{"compound": "amorphous Zn34Pb34Si18Ga14 oxide", "method": "ML-r²SCAN", "remark": "a learned potential made the glass", "dielectric constant κ (static)": 14}
{"compound": "amorphous Y92Hf8 oxide", "method": "ML-r²SCAN", "remark": "a learned potential made the glass", "dielectric constant κ (static)": 19}